Surrogate-model predictions

When Ni on the Al site next to a Ti atom occupying an Al site in α-Al2O3 is calculated with surrogate HSE06 (remark: shallow levels aren't counted), the transition level above valence band (+2/+1) is 0.62 eV.
When the nearest-neighbour pair of the Cd-on-W substitution and one O atom in place of a host S atom in bulk 2H-WS2 is calculated with estimated HSE06, the binding energy (positive if they attract) (Cd_W(0) + O_S(0) → Cd_W–O_S(0)) is 0.6 eV.
We ran estimated r2SCAN on Sr atom at an interstitial site with charge +2 in α-quartz SiO2 and found that its diffusion barrier is 0.38 eV.
When the Te_C-V_Si pair in 3C-SiC in F-43m is calculated with surrogate HSE06, the neutral complex dissociation energy is 5.82 eV.
We ran ML-estimated HSE06 on Fe on Hf's site next to Nb on Hf's site in monoclinic HfO2 in P21/c and found that its energy released by the reaction Fe_Hf(+1) + Nb_Hf(+1) → Fe_Hf–Nb_Hf(+2) is -0.17 eV.
We ran ML-r2SCAN on Zn(i)(+2) in β-Si3N4 and found that its long-range migration barrier is 0.04 eV.
We ran estimated HSE06 on the O_N substitutional defect with Ag substituting for Al as its nearest neighbour in wurtzite AlN and found that its binding energy for E_F pinned at mid-gap is 2.02 eV.
We ran ML-HSE06 on a nearest-neighbor pair of strontium replacing a gallium atom and chlorine substituting for oxygen in β-Ga2O3 and found that its fixed-charge binding energy for Cl_O(+1) + Sr_Ga(+1) → Cl_O–Sr_Ga(+2) is 0.11 eV.
We ran ML-HSE06 on the Ba_Zn-Y_Ga pair in InGaZnO4 in P2/m (an ordered alloy) and found that its energy released by the reaction Ba_Zn(+2) + Y_Ga(0) → Ba_Zn–Y_Ga(+2) is 0.18 eV.
When diffusing Ag interstitials with charge 0 in monoclinic ZrO2 is calculated with estimated HSE06, the migration barrier is 1.96 eV.
When the first-neighbour pair formed by N at a site normally held by O and a single Fe interstitial in hexagonal La2O3 is calculated with ML-estimated HSE06, the binding energy of the +6 complex is -0.57 eV.
When a complex of Be replacing a Ga atom and a N_i interstitial in hexagonal GaN is calculated with ML-estimated HSE06 (remark: shallow levels aren't counted), the +1/0 level below the conduction band minimum is 2.17 eV.